Estimates for ideal, clean interfaces

According to estimated r2SCAN+rVV10, La(111) [Fm-3m]/AgCoO2(0001) [P63/mmc] (remark: this method failed a lab check: work of separation) has an interfacial work of separation of 3.58 J/m². According to estimated r2SCAN+rVV10, NbRh3(111) [Pm-3m]/CuRhO2(10-14) [R-3m] (remark: this method failed a lab check: work of separation) has an interfacial work of separation of 3.09 J/m².